monoclinic MoPd (P2_1/m, no. 11); ML-r2SCAN; highest plasma frequency ωp in any direction 6.34 eV
orthorhombic CrGeNi2 (Amm2, no. 38); ML-r2SCAN; highest plasma frequency ωp in any direction 3.21 eV
hexagonal Mg6RhSn2 (P-62m, no. 189); ML-r2SCAN; highest plasma frequency ωp in any direction 5.24 eV
Zr3Ti6SbN3 (C2/m); ML-r2SCAN; highest plasma frequency ωp in any direction 2.80 eV
hexagonal LuZr4NiSn16 (P-6m2, no. 187); ML-r2SCAN; highest plasma frequency ωp in any direction 3.88 eV
orthorhombic CaMg6Cu6 (Immm, no. 71); ML-r2SCAN; highest plasma frequency ωp in any direction 6.10 eV
monoclinic Tm2SrYS4 (P2/m, no. 10); ML-r2SCAN+rVV10; highest plasma frequency ωp in any direction 5.27 eV
rhombohedral La8Ge3TeSe4 (R-3m, no. 166); ML-r2SCAN+rVV10; highest plasma frequency ωp in any direction 2.99 eV
orthorhombic Sr2Zn5Si2Au8 (Cmmm, no. 65); ML-r2SCAN; highest plasma frequency ωp in any direction 5.25 eV
hexagonal Hf2InCuNi2 (P-6m2, no. 187); ML-r2SCAN; highest plasma frequency ωp in any direction 4.39 eV
tetragonal strontium diazenide (I4/mmm, no. 139); ML-r2SCAN; highest plasma frequency ωp in any direction 1.37 eV
Mg4RhPt15 (P4/mmm); ML-r2SCAN; highest plasma frequency ωp in any direction 4.85 eV
orthorhombic Y4PtSe3 (Cmmm, no. 65); ML-r2SCAN; highest plasma frequency ωp in any direction 2.96 eV
SmCaTl (R-3); ML-r2SCAN; highest plasma frequency ωp in any direction 1.06 eV
tetragonal Os3Ni4Ge (P4/mmm, no. 123); ML-r2SCAN; highest plasma frequency ωp in any direction 4.71 eV
orthorhombic RhCaMg10 (Pmmm, no. 47); ML-r2SCAN; highest plasma frequency ωp in any direction 5.21 eV
orthorhombic CaPF (Cmcm, no. 63); ML-r2SCAN; highest plasma frequency ωp in any direction 5.94 eV
tetragonal Zr5AlGe2 (I4/mcm, no. 140); ML-r2SCAN; highest plasma frequency ωp in any direction 2.63 eV
NaLi5Co8Al10 (P4mm); ML-r2SCAN; highest plasma frequency ωp in any direction 3.28 eV
monoclinic Nb2Ir4Si3C3 (C2/c, no. 15); ML-r2SCAN; highest plasma frequency ωp in any direction 3.16 eV
tetragonal Ca2La7Zn (P-4m2, no. 115); ML-r2SCAN; highest plasma frequency ωp in any direction 2.12 eV
trigonal Ta4In3Ga6As3N6 (P3, no. 143); ML-r2SCAN; highest plasma frequency ωp in any direction 4.63 eV
orthorhombic Zn4FGe3 (Pmm2, no. 25); ML-r2SCAN; highest plasma frequency ωp in any direction 6.56 eV
monoclinic NiPd2Sn4 (C2/m, no. 12); ML-r2SCAN; highest plasma frequency ωp in any direction 6.34 eV
Cd2VNi (P4/mmm); ML-r2SCAN; highest plasma frequency ωp in any direction 3.67 eV
MoFe2Co (I-4m2); ML-r2SCAN; highest plasma frequency ωp in any direction 4.37 eV
ScSb4Se8 (R-3m); ML-r2SCAN; highest plasma frequency ωp in any direction 1.79 eV
tetragonal La4Pd3Te (I4/mmm, no. 139); ML-r2SCAN+rVV10; highest plasma frequency ωp in any direction 3.59 eV
LaTiCoIr8Pd (R3m); ML-r2SCAN; highest plasma frequency ωp in any direction 3.36 eV
Ni2TiSi (P63/mmc); ML-r2SCAN; highest plasma frequency ωp in any direction 3.21 eV
La2CoSi3 (P6/mmm); ML-r2SCAN; highest plasma frequency ωp in any direction 2.43 eV
tetragonal Fe3Cu6NiIr4 (I4/mmm, no. 139); ML-r2SCAN; highest plasma frequency ωp in any direction 4.60 eV